Rough figures, taken from calculations and perturbed at random.

System: titanium containing dissolved calcium at 500 kelvin; functional: approximate DFT (r2SCAN); segregation energy at the most favourable site: -0.55 eV.
Approximate hybrid DFT (HSE06) | O_N-Ca_Al in w-AlN | E_bind (neutral defects, > 0 is attractive) | 6.08 eV
Checked the approximate hybrid DFT (HSE06) E_bind (Fermi energy at mid-gap, > 0 is attractive) for P_N-F_N in wurtzite GaN (P6_3mc) and got about 0.12 eV.
Result for Bi in place of Ge or Si at the interface of Si0.75Ge0.25 on Si(001) (1.69×10¹⁴ per cm²) (remark: the alloy is an ordered stand-in), approximate DFT (r2SCAN) level, segregation energy from bulk Si: -0.13 eV.
We consider a vertical WSi2N4/GaSe heterostructure of monolayers (remark: this method failed a lab check: barrier for holes), for which the approximate r2SCAN+rVV10 with HSE06 band edges Ev(GaSe) - Ev(WSi2N4) is -0.7 eV.
With exchange and correlation described by approximate r2SCAN (VASP, unrelaxed, k points: 4, spin orbit: False), the E_seg relative to the bulk for Sn for Si in plane 2 (site 2, with 4 Si as neighbours) at a contact of amorphous Ti0.33Si0.67 on Si, sample 4 is about -0.1 eV.
